Estimates from a network trained on simulations (not calculations)

ML-r²SCAN gives Y2LuAgN in P4/mmm, no. 123 an intraband plasma frequency of 3.18 eV.
ML-r²SCAN+rVV10 gives a (11-3)-oriented KSbSe2 surface in P-1, no. 2 a specific surface energy of 0.28 J/m².
ML-HSE06 gives melt-quenched amorphous 44.3Al2O3·18.3Y2O3·26.1SiO2·11.3Ta2O5 (remark: a learned potential made the glass) a predicted electronic gap counting tail states of 5.29 eV.
ML-r²SCAN predicts that AgAl6 in P4/mmm, no. 123 has an intraband plasma frequency of 9.24 eV.